Estimated by a model fitted to DFT

Pt, V_Pt-mediated Ta_Pt diffusion by ML-estimated r2SCAN meta-GGA -> migration barrier 1.35 eV